# ML estimates for possibly hypothetical materials

We ran ML-r²SCAN+rVV10 and r²SCAN on Ba3Br4Cl2 in P-62m, #189 and found that its effective d33 along the optimum direction is 9.0 pC/N.

When Ca4SSb2 in I-42d, #122 is calculated with ML-r²SCAN+rVV10 and r²SCAN, the effective d33 along the optimum direction is 7.9 pC/N.

We ran ML-r²SCAN+rVV10 and r²SCAN on C4H12BKO12Ba in P1, #1 and found that its effective d33 along the optimum direction is 11.2 pC/N.

When AsRbSe2 in Cc, #9 is calculated with ML-r²SCAN+rVV10 and r²SCAN, the effective d33 along the optimum direction is 8.2 pC/N.

We ran ML-r²SCAN on CdSrZnWO6 in F-43m and found that its effective d33 along the optimum direction is 7.0 pC/N.

When YGaTeO6 in Pc is calculated with ML-r²SCAN, the effective d33 along the optimum direction is 2.8 pC/N.

When Ba2Sr4Mg3As6 in Cmc21 is calculated with ML-r²SCAN+rVV10 and r²SCAN, the effective d33 along the optimum direction is 10.4 pC/N.

We ran ML-r²SCAN on Ag2BaS4Sn in I222, #23 and found that its effective d33 along the optimum direction is 1.7 pC/N.

We ran ML-r²SCAN+rVV10 and r²SCAN on P2SbSe6Tl in P21, #4 and found that its effective d33 along the optimum direction is 24.4 pC/N.

We ran ML-r²SCAN on Ag2BaSe4Si in I222, #23 and found that its effective d33 along the optimum direction is 2.3 pC/N.

We ran ML-r²SCAN on Ag3GeScSe6Si in Pmn21, #31 and found that its effective d33 along the optimum direction is 13.8 pC/N.

We ran ML-r²SCAN on CaHgTi2O6 in P42212 and found that its effective d33 along the optimum direction is 2.5 pC/N.